{"formula": "Mg6S5Se", "sg": "No. 12", "case": "F_Se", "xc": "ML-DD-RSH-CAM", "remark": "further charges may be stable", "(0/+) charge transition level below the CBM [eV]": 0.18}
{"formula": "As2CuNiS2", "sg": "No. 4", "xc": "ML-r²SCAN", "maximum on-site magnetic moment [μB]": 0.66}
{"formula": "CaGd2O4", "sg": "No. 62", "xc": "ML-r²SCAN", "vibrational contribution to the free energy at 200 K [meV atom⁻¹]": 36.0}
{"formula": "Au9BiZr2", "sg": "No. 123", "xc": "ML-r²SCAN", "Fermi-surface rms average of vF [×10⁵ m/s]": 5.04}